Neural-network predictions for real and hypothetical materials.

Task: estimate the ML-r2SCAN result for the (210) surface of TiNb4C4 (I4/m).
Answer: adsorption energy of F by r2SCAN -1.95 eV

Q: What does ML-RPBE give for the tetragonal CdCu5Ge2Hg2Te10 (114) surface (I-4)?
A: The adsorption energy of H by RPBE is 0.00 eV.

Q: What does ML-r2SCAN give for the tetragonal AgBa2In3Zn4 (001) surface (P-4m2)?
A: The adsorption energy of HCOO by r2SCAN is -3.06 eV.

Q: What does an ML model of the study of adsorption in HSE06+D4 (starting from r2SCAN's structures) give for the tetragonal GaIn4RhSc (103) surface (P4/mmm)?
A: The adsorption energy of Cl by HSE06+D4 is -1.89 eV.

Q: What does ML-RPBE give for the (100) surface of Zr3TaN4 (Pm-3m)?
A: The adsorption energy of N by RPBE is -0.13 eV.

Q: What does ML-RPBE give for the tetragonal Ba2CaO7Si2 (001) surface (P-42_1m)?
A: The adsorption energy of H by RPBE is 1.08 eV.

Task: estimate the ML-RPBE result for the (102) surface of PrCo4B4 (P42/n).
Answer: adsorption energy of N by RPBE -0.81 eV

Task: estimate the ML-r2SCAN result for the monoclinic AlBa7O9Ti6 (121) surface (Pm).
Answer: adsorption energy of CH3 by r2SCAN -0.19 eV

Q: What does ML-RPBE give for the orthorhombic InMg2 (210) surface (Pnma)?
A: The adsorption energy of N by RPBE is -0.18 eV.

Task: estimate the ML model of the study of adsorption in HSE06+D4 (starting from r2SCAN+rVV10's structures) result for the (123) surface of Cu8InSi2 (Immm).
Answer: adsorption energy of S by HSE06+D4 -1.39 eV

Task: estimate the ML-RPBE result for the monoclinic AuIn7Zr2 (001) surface (C2/m).
Answer: adsorption energy of OH by RPBE -0.05 eV

Task: estimate the ML-RPBE result for the rhombohedral OTi3 (11-23) surface (R-3c).
Answer: adsorption energy of H by RPBE -1.16 eV

Q: What does an ML model of the study of adsorption in HSE06+D4 (starting from r2SCAN+rVV10's structures) give for the tetragonal InMgPt5 (001) surface (P4/mmm)?
A: The adsorption energy of O by HSE06+D4 is 1.51 eV.

Task: estimate the ML model of the study of adsorption in HSE06 (starting from r2SCAN's structures) result for the orthorhombic NiS5Y7 (151) surface (Cmcm).
Answer: adsorption energy of H by HSE06 -1.09 eV

Task: estimate the ML-r2SCAN result for the trigonal As2Cu2GdLi (0001) surface (P-3m1).
Answer: adsorption energy of COOH by r2SCAN -0.91 eV

Task: estimate the ML-RPBE result for the tetragonal AuFe3Si (001) surface (P4mm).
Answer: adsorption energy of CO by RPBE -0.68 eV